Properties predicted by machine learning for possibly hypothetical materials (not simulated directly).

Compound; Symmetry; Case; Method; Result
Mg3NiPd2(113) slab; P4/mmm; -; ML-RPBE; N adsorption energy (RPBE) -0.06 eV
Lu2HNi4Si2; I4/mmm; (001) surface; ML-r2SCAN meta-GGA; r²SCAN adsorption energy of H -0.37 eV
RaPt2O4; I41/a; (211) surface; ML-r2SCAN meta-GGA; r²SCAN adsorption energy of H -1.58 eV
NaPdPu2S4(010) slab; Cmcm; -; ML-r2SCAN meta-GGA; r²SCAN adsorption energy of H 0.00 eV
Mn2NiPd9(100) slab; P4/mmm; -; ML-RPBE; O adsorption energy (RPBE) 0.66 eV
YNiGe2(010) slab; Cmcm; -; ML-RPBE; H adsorption energy (RPBE) -0.11 eV
Mg3NbN4(100) slab; Pm-3m; -; an ML model of the study of adsorption in HSE06+D4 (starting from r2SCAN+rVV10's structures); HSE06+D4 adsorption energy of oxygen 1.12 eV
Ni2WGa(110) slab; P4/mmm; -; an ML model of the study of adsorption in HSE06+D4 (starting from r2SCAN+rVV10's structures); ΔE_ads(CO) at the HSE06-D4 level -2.31 eV
DyCu4Al8; I4/mmm; (116) surface; ML-r2SCAN meta-GGA; r²SCAN adsorption energy of F -1.97 eV
Hf9ScZn2Si6Ir22(11-21) slab; P6/mmm; -; an ML model of the study of adsorption in HSE06+D4 (starting from r2SCAN's structures); HSE06+D4 adsorption energy of hydrogen -1.13 eV
calcium digermanide(0001) slab; P-3m1; -; ML-RPBE; C adsorption energy (RPBE) 3.65 eV
Cr2RuB2(211) slab; Immm; -; an ML model of the study of adsorption in HSE06+D4 (starting from r2SCAN's structures); ΔE_ads(CO) at the HSE06-D4 level -2.18 eV
SrHf3N4; R-3m; (01-15) surface; an ML model of the study of adsorption in HSE06 (starting from r2SCAN's structures); nitrogen adsorption energy calculated with the HSE06 hybrid functional 0.03 eV
SrNi3Ti2(11-3) slab; C2/m; -; ML-RPBE; H adsorption energy (RPBE) -0.70 eV
Co4Nb2C5(10-1) slab; C2/m; -; ML-RPBE; *CO adsorption energy ΔE from RPBE -1.22 eV
FeAlN(001) slab; P4/nmm; -; an ML model of the study of adsorption in HSE06+D4 (starting from r2SCAN's structures); HSE06+D4 adsorption energy of chlorine -1.57 eV
Tl3TaSe2(01-12) slab; R3m; -; ML-r2SCAN meta-GGA; r²SCAN adsorption energy of F -1.41 eV
Y12Au6Sb(110) slab; Im-3; -; ML-RPBE; C adsorption energy (RPBE) 1.37 eV
TlUBr6(021) slab; Cmce; -; an ML model of the study of adsorption in HSE06+D4 (starting from r2SCAN+rVV10's structures); ΔE_ads(CO) at the HSE06-D4 level -0.10 eV
Hf3Mn3Fe4O16(11-20) slab; P6_3mc; -; ML-r2SCAN meta-GGA; energy of adsorption of H2O (r²SCAN meta-GGA) -1.19 eV
Mn3Al8(001) slab; C2/c; -; ML-RPBE; O adsorption energy (RPBE) -1.38 eV
MgPd2Sn; Fm-3m; (111) surface; an ML model of the study of adsorption in HSE06 (starting from r2SCAN's structures); adsorption energy E_ads of CO calculated with the HSE06 hybrid functional -0.72 eV
Nd6IrTe5(110) slab; C2/m; -; ML-r2SCAN meta-GGA; energy of adsorption of OH (r²SCAN meta-GGA) -2.03 eV
AlGeTe; P-3m1; (0001) surface; an ML model of the study of adsorption in HSE06+D4 (starting from r2SCAN's structures); ΔE_ads(OH) at the HSE06-D4 level 1.53 eV
Ta7Al2Fe2Si17; Cm; (101) surface; ML-RPBE; *CO adsorption energy ΔE from RPBE -1.57 eV
MnNiPd6(113) slab; P4/mmm; -; ML-RPBE; H adsorption energy (RPBE) -0.37 eV
Zr6Cd4Tc7C9N2(10-13) slab; P-3m1; -; ML-RPBE; O adsorption energy (RPBE) -0.88 eV
CoPd4Au3(0001) slab; R-3m; -; ML-RPBE; *CO adsorption energy ΔE from RPBE -0.87 eV
FeCu9Au(101) slab; I4/mmm; -; ML-RPBE; *CO adsorption energy ΔE from RPBE -0.98 eV
Hf5Ti3; R3m; (11-20) surface; ML-RPBE; *CH3 adsorption energy ΔE from RPBE -0.18 eV
Mg3MnCu2Si9(001) slab; P4mm; -; ML-r2SCAN meta-GGA; energy of adsorption of OOH (r²SCAN meta-GGA) 2.34 eV
cobalt tellurite(121) slab; Pnma; -; ML-RPBE; Cl adsorption energy (RPBE) 0.12 eV